Estimates for ideal, clean interfaces

Formula  Functional  Work of separation [J/m^2]
P6₃/mmc Nb₂AlC(101̄0) covered by P6/mmm magnesium diboride (101̄0)  estimated r2SCAN+rVV10  3.7